Crystal & Space group & Theory & nc(589 nm) \\
\hline
CaBi2O4 & Pnma, #62 & ML-r2SCAN shifted to the HSE06 gap & 2.5 \\
Ag2SiTeO6 & R3, #146 & ML-r2SCAN shifted to the HSE06 gap & 2.0 \\
RbBeAs & P-6m2, #187 & ML-r2SCAN shifted to the HSE06 gap & 2.5 \\
La2MgO4 & Cmce, #64 & ML-r2SCAN shifted to the HSE06 gap & 2.1 \\
H6CrN4 & P4_2/nmc, #137 & ML-r2SCAN shifted to the HSE06 gap & 2.1 \\
ZrGeMoO6 & P4_2nm, #102 & ML-r2SCAN shifted to the HSE06 gap & 2.4 \\
Sr3WN4 & Pmn2_1, #31 & ML-r2SCAN shifted to the HSE06 gap & 2.3 \\
CdCuGe4O10 & P4/ncc & ML-r2SCAN shifted to the HSE06 gap & 1.8 \\
Sc2MoO6 & P4_2/mnm, #136 & ML-r2SCAN shifted to the HSE06 gap & 2.5 \\
K5NaO2Se & P4/mmm, #123 & ML-r2SCAN+rVV10 shifted to the HSE06 gap & 1.9 \\
Cs2CuVTe4 & P-42m, #111 & ML-r2SCAN+rVV10 shifted to the HSE06 gap & 3.0 \\
Rb3KAg2As2 & Pm, #6 & ML-r2SCAN+rVV10 shifted to the HSE06 gap & 3.3 \\
SnNb8O21 & P2/c, #13 & ML-r2SCAN shifted to the HSE06 gap & 2.5 \\
TaOICl & C2, #5 & ML-r2SCAN+rVV10 shifted to the HSE06 gap & 2.8 \\
BaLaAgTe3 & Cc & ML-r2SCAN+rVV10 shifted to the HSE06 gap & 3.3 \\
RbMg4(BO3)3 & Pnma, #62 & ML-r2SCAN shifted to the HSE06 gap & 1.6 \\
C4H8AgClO2Te & P2_12_12_1, #19 & ML-r2SCAN+rVV10 shifted to the HSE06 gap & 1.9 \\
TlGa2I3 & P2_1/m, #11 & ML-r2SCAN+rVV10 shifted to the HSE06 gap & 3.0 \\
CaSiN2 & Pna2_1, #33 & ML-r2SCAN shifted to the HSE06 gap & 2.1 \\
Fe3O2F2 & Pmma, #51 & ML-r2SCAN+U shifted to the HSE06 gap & 1.9 \\
C9H6CrO3 & P2_1/m, #11 & ML-r2SCAN shifted to the HSE06 gap & 1.9 \\
SrSe4Br6 & P-1, #2 & ML-r2SCAN+rVV10 shifted to the HSE06 gap & 2.7 \\
Ca5CuO2(OH)2 & Pnma, #62 & ML-r2SCAN shifted to the HSE06 gap & 2.1 \\
SrCaNBr & P3_2, #145 & ML-r2SCAN+rVV10 shifted to the HSE06 gap & 2.2 \\